The following values are all machine-learning estimates of the named functional's results, rather than calculations or measurements. Some random noise has been added.

Estimated association energy (energy released on pairing, with all species neutral) for a complex of Se substituting for O and one Sb atom in place of a host O atom at nearest-neighbour separation in bixbyite Sc2O3 (surrogate HSE06): -0.2 eV.
Our surrogate HSE06 estimate of the pairwise binding energy for a single Cd atom replacing Zn with Re occupying one Zn site as its nearest neighbour in ZnTe (F-43m) (remark: all defects neutral) is 0.5 eV.
At the surrogate HSE06 level, the association energy (energy released on pairing, with all species neutral) for the nearest-neighbour configuration of substitutional Se on the S site and one B atom in place of a host Mo atom in monolayer MoS2 is 0.6 eV.
Surrogate HSE06 pair binding energy (energy of the isolated neutral defects minus that of the neutral pair) for wurtzite AlN containing the Zn interstitial and substitutional Sb on the Al site as nearest neighbours: about -0.2 eV.
Our surrogate HSE06 estimate of the complex binding energy (sum of the two neutral formation energies minus that of the neutral pair) for BeO with the Sr-on-Be substitution sitting right next to As occupying one Be site is 1.2 eV.
Checked the surrogate HSE06 pair binding energy (neutral charge states, negative if unbound) for the nearest-neighbour pair of a vacancy left by a missing Zr atom and Sb occupying one Zr site in monoclinic ZrO2 and got about 3.86 eV.
